Learned estimates of DFT results for real and hypothetical materials (not first-principles results).

Calculations on the (100) surface of Ba(BF4)F [P-1] with ML-r2SCAN+U+rVV10 yield an IP of 9.27 eV.
Calculations on the (101) face of monoclinic UO2(SeO4) [P2_1/c] with ML-r2SCAN yield an IP of 8.65 eV.